A fitted model's guesses for possibly hypothetical materials (not simulated directly)

compound	space group	functional	m<sub>e</sub>* [m_e]
Mg23ZnSb4As4N8	Amm2	ML-r2SCAN meta-GGA	0.30
monoclinic Rb<sub>2</sub>K<sub>2</sub>Sb<sub>2</sub>O<sub>5</sub>	Cm, No. 8	ML-r2SCAN meta-GGA	1.52